Estimates for ideal, clean interfaces

Task: estimate the ML-r²SCAN+rVV10 result for a film of Ge₂Sb₂Te₅(0001) [P3̄m1] on MoSe₂(0001) [P6₃/mmc].
Answer: work of separation 0.27 J/m²

Task: estimate the ML-r²SCAN+rVV10 result for P4/mbm Nb3B2(110) on Pmmn Cu3Al(100).
Answer: work of separation 3.74 J/m²

Task: estimate the ML-r²SCAN+rVV10 result for Fm-3m Au(100) on Fm-3m ScSb(100).
Answer: work of separation 1.9 J/m²

Task: estimate the ML-r²SCAN+rVV10 result for a film of Ba₃P₂O₈(0001) [R3̄m] on MnF₂(101) [P4₂/mnm].
Answer: work of separation 0.43 J/m²

Task: estimate the ML-r²SCAN+rVV10 result for a film of ThN(100) [Fm3̄m] on TaSi₂(101̄1) [P6₄22].
Answer: work of separation 2.19 J/m²

Q: What does ML-r²SCAN+rVV10 give for a film of NbIr(100) [P4/mmm] on CaTiO₃(001) [Pnma] (remark: this method failed a lab check: work of separation)?
A: The work of separation is 2.68 J/m².

Q: What does ML-r²SCAN+rVV10 give for the OsB₂(210)/CuAu(101) interface (remark: this method has passed no lab check, and failed one on pairs that react)?
A: The work of separation is 2.72 J/m².

Q: What does ML-r²SCAN+rVV10 give for Fm-3m TiN(100) on P-421c Pd4S(100)?
A: The work of separation is 2.22 J/m².

Q: What does ML-r²SCAN+rVV10 give for a film of SrMg(110) [Pm3̄m] on VB(001) [Cmcm]?
A: The work of separation is 2.21 J/m².

Task: estimate the ML-r²SCAN+rVV10 result for the Nb₂C(011̄2)/Ca(111) interface (remark: this method has passed no lab check, and failed one on pairs that react).
Answer: work of separation 2.04 J/m²

Task: estimate the ML-r²SCAN+rVV10 result for a film of NbGa₃(101) [I4/mmm] on YVO₄(100) [I4₁/amd] (remark: this method failed a lab check: work of separation).
Answer: work of separation 0.87 J/m²

Q: What does ML-r²SCAN+rVV10 give for a film of YZn(111) [Pm3̄m] on TbZn(111) [Pm3̄m]?
A: The work of separation is 2.98 J/m².

Task: estimate the ML-r²SCAN+rVV10 result for a film of GeTe(110) [Fm3̄m] on BaCu₂S₂(001) [Pnma].
Answer: work of separation 0.71 J/m²

Q: What does ML-r²SCAN+rVV10 give for Na(110) on SrHfO3(001) (orthorhombic perovskite structure) (remark: this method failed a lab check: a work of adhesion's change between two substrates)?
A: The work of separation is 0.71 J/m².

Task: estimate the ML-r²SCAN+rVV10 result for Pnnm CuSe2(101) on P63/mmc Ti2GaN(10-11).
Answer: work of separation 2.83 J/m²

Q: What does ML-r²SCAN+rVV10 give for P63/mcm Zr5Al3C(10-10) on Fd-3m ZnAl2O4(110) (remark: this method failed a lab check: work of separation)?
A: The work of separation is 2.24 J/m².